Estimated by a model fitted to DFT

Q: What does ML-predicted r2SCAN+rVV10 give for Fd-3m NdPt2(111) on Fm-3m Al(111)?
A: The separation work is 3.36 J m⁻².